ML estimates

rhombohedral Al2CaO4 (space group R3m); ML-HSE06 hybrid DFT; estimated band gap Eg: 5.44 eV
Re(0001) on Sn-ended Zr2SnC(0001) (211 MAX structure); ML-r²SCAN+rVV10 (remark: this method failed a lab check); work of separation: 3.37 J m⁻²
a-SiO2 covered by crystalline W3HfN4; ML-r2SCAN meta-GGA (remark: a learned potential made the glass; this method failed a lab check); Φm,eff: 4.60 eV
Si0.42La0.31Ti0.27O1.845 glass; ML-r2SCAN meta-GGA (remark: a learned potential made the glass); energy of formation per atom: -3.25 eV atom⁻¹
non-crystalline Fe0.66Y0.15Ni0.13La0.06; ML-r2SCAN meta-GGA (remark: a learned potential made the glass; the modulus is about 15% above a fully relaxed glass's); Young's modulus of elasticity: 83 GPa
amorphous Ge44As8Si10Te31S7; ML-HSE06 hybrid DFT (remark: a learned potential made the glass); estimated bandgap energy with band tails omitted: 1.42 eV
hexagonal Co3Ga4W3Zn2 (space group P-6m2); ML-r2SCAN meta-GGA; intrinsic resistivity at 300 K: 36.3 μΩ cm
non-crystalline 77B<sub>2</sub>O<sub>3</sub>-23CaO (mol%); ML-r²SCAN+rVV10 (remark: a learned potential made the glass); mass density (ρ): 2.21 g cm⁻³
monoclinic C2H6ON2 (space group P2_1/c); ML-r²SCAN+rVV10; bulk modulus B0: 16.4 GPa
InxGa1−xSb (x = 0.25)/AlP heterojunction on a (110) In0.375Ga0.625As substrate; ML-HSE06 + spin-orbit coupling (remark: this method failed a lab check); band offset CBM(second layer) − CBM(first layer): -0.06 eV
GaN covered by a-Ta0.9Be0.1O2.01N0.22; ML-r²SCAN with hybrid band edges (remark: a learned potential made the glass; this method failed a lab check); conduction-edge offset (insulator minus the semiconductor): 1.06 eV
orthorhombic Sr3As4(110) covered by cubic SnTe(100); ML-r²SCAN+rVV10 with HSE06 band edges; band offset VBM(film) − VBM(substrate): 0.73 eV
monolayer PdS2 on Rh(111); ML-r²SCAN+rVV10 with HSE06 band edges (remark: this method failed a lab check); n-type barrier height: 0.80 eV
hexagonal Al2Cr12GaSb (space group P-6m2); ML-r2SCAN meta-GGA; ΔEf: 0.04 eV atom⁻¹
(01-15)-oriented rhombohedral BiCs4Dy3S8 surface (space group R-3m); ML-r2SCAN meta-GGA; surface energy σ: 0.39 J m⁻²
CdSiO3 (space group P21/c), Cd and Si on each other's sites, charge: 0; ML-r2SCAN meta-GGA; close anti-site pair energy: 4.47 eV
triclinic In4O12Sn3 (space group P-1), Al_i defect; an ML model of the study of a defect (r²SCAN, against HSE06's band edges) (remark: further charges may be stable); energy of formation of the defect with the Fermi energy at the gap centre, in the growth limit that favours it: -2.04 eV
tetragonal CdCsO2RbSnTe2 (space group I-42m); ML-DD-r²SCANH with spin-orbit coupling; estimated band gap Eg: 2.92 eV
monolayer PtS2 on Al(111); ML-r²SCAN+rVV10 with HSE06 band edges (remark: this method failed a lab check); n-type barrier height: 0.97 eV
tetragonal As4Cd2SiSn (space group I-4), Cu_Cd defect, in the growth that favours it most; ML-r²SCAN+rVV10 with HSE06 band edges (remark: further charges may be stable); formation energy with the Fermi level at midgap: 0.50 eV
MgPd/GaAs(001) stack; ML-r2SCAN meta-GGA; specific interfacial energy: 0.73 J m⁻²
P63mc AlN(10-10) on P-3m1 CaMg2Bi2(0001), fit 2; ML-r²SCAN+rVV10 with HSE06 band edges; band offset VBM(film) − VBM(substrate): -3.31 eV
B0.48Al0.3Si0.22O1.61 glass; ML-r²SCAN+rVV10 (remark: a learned potential made the glass); Young's modulus of elasticity: 54 GPa
(210)-oriented orthorhombic NiO9P2TiZn surface (space group Pnma), from the bulk band edges; ML-r²SCAN+U; valence band maximum below the vacuum level: 7.78 eV